Q: What does ML-r2SCAN+rVV10 shifted to the HSE06 gap give for C<sub>10</sub>H<sub>13</sub>N<sub>2</sub>O<sub>7</sub>Zn (No. 2)?
A: The Abbe number is 27.4.

Q: What does ML-r2SCAN+rVV10 shifted to the HSE06 gap give for Cs<sub>3</sub>BeCl<sub>5</sub> (No. 140)?
A: The Abbe number is 53.1.

Task: estimate the ML-r2SCAN+U+rVV10 shifted to the HSE06 gap result for K<sub>2</sub>Fe<sub>3</sub>Br<sub>4</sub>Cl<sub>4</sub> (No. 121).
Answer: Abbe number 27.9

Task: estimate the ML-r2SCAN+rVV10 shifted to the HSE06 gap result for C<sub>6</sub>H<sub>5</sub>Cl<sub>2</sub>NTe (No. 14).
Answer: Abbe number 9.1

Task: estimate the ML-r2SCAN shifted to the HSE06 gap result for potassium hexafluorophosphate (No. 166).
Answer: Abbe number 130

Q: What does ML-r2SCAN shifted to the HSE06 gap give for Ba2SnO4 (P42/nmc)?
A: The Abbe number is 37.0.

Q: What does ML-r2SCAN shifted to the HSE06 gap give for TlHCO<sub>3</sub> (No. 14)?
A: The Abbe number is 28.5.

Q: What does ML-r2SCAN shifted to the HSE06 gap with spin–orbit coupling give for BaSrPbI<sub>6</sub> (No. 6)?
A: The Abbe number is 9.0.

Task: estimate the ML-r2SCAN+U shifted to the HSE06 gap result for AgCrW2O8 (P2/c).
Answer: Abbe number 17.2

Q: What does ML-r2SCAN shifted to the HSE06 gap give for C18H16O4S2 (P-1)?
A: The Abbe number is 13.9.

Task: estimate the ML-r2SCAN shifted to the HSE06 gap result for Ca<sub>3</sub>PF<sub>3</sub> (No. 221).
Answer: Abbe number 9.6

Task: estimate the ML-r2SCAN shifted to the HSE06 gap result for Sr<sub>11</sub>ZrAl<sub>6</sub>F<sub>44</sub> (No. 2).
Answer: Abbe number 116

Task: estimate the ML-r2SCAN+U shifted to the HSE06 gap result for KInSe<sub>3</sub> (No. 7).
Answer: Abbe number 7.5

Q: What does ML-r2SCAN shifted to the HSE06 gap give for rubidium tetrafluorobromate(III) (No. 15)?
A: The Abbe number is 39.3.

Task: estimate the ML-r2SCAN+rVV10 shifted to the HSE06 gap result for C<sub>10</sub>H<sub>15</sub>AuClOAs (No. 2).
Answer: Abbe number 25.7

Q: What does ML-r2SCAN shifted to the HSE06 gap give for cerium(III) arsenate (No. 164)?
A: The Abbe number is 61.3.